Calculated results with some random noise added

HfZrO4 (space group Pc), Ta_Hf substitution beside silicon at a hafnium site, an ordered alloy by approximate HSE06 (remark: some electrons of Si_Hf–Ta_Hf(-2) may be the host's own; some electrons of Si_Hf–Ta_Hf(-4) may be the host's own; Si_Hf–Ta_Hf(-4) may not be converged) → thermodynamic charge transition level (-2/-4) from the valence band 5.22 eV
alpha-quartz SiO2, As on Si's site next to Mg on Si's site by approximate HSE06 (remark: the host may rearrange around As_Si–Mg_Si(+2); the host may rearrange around As_Si–Mg_Si(+1)) → thermodynamic +2/+1 level above the valence band 0.65 eV
4H-SiC, Ge_Si substitution paired with an O atom at an interstitial site by approximate HSE06 → transition level for 0/-2 relative to the VBM 2.14 eV
cubic Y2O3 (space group Ia-3), calcium substituting for yttrium beside aluminum in place of one yttrium atom by approximate HSE06 (remark: the host may rearrange around Al_Y–Ca_Y(+1)) → +1/0 charge-state transition energy above the VBM 0.53 eV